According to ML-HSE, BaLaAl3O7 (Cmm2) has a clamped-ion dielectric permittivity ε(∞) of 3.02.